1. SeMoO<sub>4</sub> (space group P23): ML-r²SCAN+U and HSE06 ε<sub>s</sub> 10.6
2. U<sub>3</sub>Gd<sub>2</sub>O<sub>12</sub> (space group C2/c): ML-r²SCAN+U+rVV10, with HSE06's ε∞ ε<sub>s</sub> 17.6